Estimated by a model fitted to DFT

* AlInAs2(112) [P-4m2] [zincblende (110)]/InGaO3(0001) [P63/mmc] stack: ML-estimated r²SCAN+rVV10 interface separation energy 1.65 J/m²
* Fm-3m NiSi2(110) on R-3m Sr3P2O8(01-12): ML-estimated r²SCAN+rVV10 (remark: this method failed a lab check: work of separation) interface separation energy 0.64 J/m²
* NiAl(110) deposited on MgWO4(010) (wolframite structure): ML-estimated r²SCAN+rVV10 (remark: this method failed a lab check: a work of adhesion's change between two substrates) work of interfacial separation per unit area 0.72 J/m²
* V3B2(100) [P4/mbm]/BaSnO3(100) [Pm-3m] stack: ML-estimated r²SCAN+rVV10 (remark: this method failed a lab check: work of separation) interface separation energy 3.45 J/m²
* RbYS2(10-14) [R-3m]/CaCrO4(101) [I41/amd] stack: ML-estimated r²SCAN+rVV10 interface separation energy 0.53 J/m²
* Pnma PtGe(011) on P63/mmc Ti3SiC2(0001): ML-estimated r²SCAN+rVV10 interface separation energy 3.77 J/m²
* RuAl(111) [Pm-3m]/Ti5Te4(110) [I4/m] stack: ML-estimated r²SCAN+rVV10 interface separation energy 2.91 J/m²
* SrBi2Ta2O9(100) [Cmc21]/AgScSe2(10-10) [P-3m1] stack: ML-estimated r²SCAN+rVV10 interface separation energy 1.03 J/m²